Surrogate-model predictions

{"compound": "orthorhombic SrHfO3(001) on top of palmierite-type Ba3V2O8(01-12)", "method": "surrogate r2SCAN+rVV10", "work of separation [J/m2]": 1.2}
{"compound": "Fd-3m Ti2C(111) on P6/mmm LaZn5(0001)", "method": "surrogate r2SCAN+rVV10", "work of separation [J/m2]": 4}
{"compound": "Cmcm TaB(001) on I4/mmm Gd2BiO2(101)", "method": "surrogate r2SCAN+rVV10", "work of separation [J/m2]": 2.3}
{"compound": "AlB2-type ThNi2(0001) on top of TaN(10-10) (P-6m2)", "method": "surrogate r2SCAN+rVV10", "work of separation [J/m2]": 2.9}
{"compound": "tetragonal Fe2B(001) on top of cubic NiAl(110)", "method": "surrogate r2SCAN+rVV10", "work of separation [J/m2]": 3.9}
{"compound": "face-centered cubic Ni(110) on top of face-centered cubic Ag(100)", "method": "surrogate r2SCAN+rVV10", "work of separation [J/m2]": 2.8}
{"compound": "body-centered cubic Na(100) on top of cubic ScAl3(110)", "method": "surrogate r2SCAN+rVV10", "work of separation [J/m2]": 0.9}
{"compound": "tetragonal PdHg(111) on top of tetragonal TiAl3(101)", "method": "surrogate r2SCAN+rVV10", "work of separation [J/m2]": 3.4}
{"compound": "trigonal CaMg2As2(0001) on top of cubic C(111)", "method": "surrogate r2SCAN+rVV10", "work of separation [J/m2]": 1.8}
{"compound": "Pm-3m ScPd3(111) on Fm-3m HgF2(100)", "method": "surrogate r2SCAN+rVV10", "remark": "this method failed a lab check: work of separation", "work of separation [J/m2]": 2.9}
{"compound": "Pnma Sb2Se3(100) on P-4m2 AlInAs2(001) [zincblende (100)]", "method": "surrogate r2SCAN+rVV10", "work of separation [J/m2]": 0.3}
{"compound": "V(110) on top of CaO(110) (rock salt structure)", "method": "surrogate r2SCAN+rVV10", "remark": "this method failed a lab check: a work of adhesion's change between two substrates", "work of separation [J/m2]": 2.3}
{"compound": "cubic Cu3Au(100) on top of C49 ZrSi2(001)", "method": "surrogate r2SCAN+rVV10", "work of separation [J/m2]": 3.1}
{"compound": "α-Al(110) on top of tetragonal Pb2ZrTiO6(110) [perovskite (100)]", "method": "surrogate r2SCAN+rVV10", "remark": "this method failed a lab check: work of separation", "work of separation [J/m2]": 1.5}
{"compound": "rhombohedral AgScO2(01-12) on top of rhombohedral AgInO2(01-12)", "method": "surrogate r2SCAN+rVV10", "work of separation [J/m2]": 1.9}
{"compound": "C11b TaNi2(001) on top of tetragonal Sr2TiO4(001)", "method": "surrogate r2SCAN+rVV10", "remark": "this method failed a lab check: work of separation", "work of separation [J/m2]": 1.2}
{"compound": "hexagonal YSi2(11-20) on top of tetragonal Ba2ZnN2(001)", "method": "surrogate r2SCAN+rVV10", "remark": "this method failed a lab check: work of separation", "work of separation [J/m2]": 1}
{"compound": "A15 Nb3Te(100) on top of cubic ZrO2(110)", "method": "surrogate r2SCAN+rVV10", "remark": "this method failed a lab check: work of separation", "work of separation [J/m2]": 2.6}
{"compound": "hexagonal Ti2GaC(0001) on top of trigonal SrSb2O6(11-20)", "method": "surrogate r2SCAN+rVV10", "remark": "this method failed a lab check: work of separation", "work of separation [J/m2]": 5.2}
{"compound": "hexagonal Ho(0001) on top of trigonal Ta2C(0001)", "method": "surrogate r2SCAN+rVV10", "work of separation [J/m2]": 3.6}
{"compound": "orthorhombic FeP2(010) on top of palmierite-type Sr3V2O8(0001)", "method": "surrogate r2SCAN+rVV10", "work of separation [J/m2]": 0.4}
{"compound": "A15 W(111) on top of rhombohedral La2GeI2(0001)", "method": "surrogate r2SCAN+rVV10", "remark": "this method failed a lab check: work of separation", "work of separation [J/m2]": 0.8}
{"compound": "monoclinic Ir4Si5(001) on top of cubic AlP(110)", "method": "surrogate r2SCAN+rVV10", "remark": "this method failed a lab check: work of separation", "work of separation [J/m2]": 1.6}
{"compound": "orthorhombic SrSn(010) on top of NiAs-type RhTe(10-10)", "method": "surrogate r2SCAN+rVV10", "work of separation [J/m2]": 1}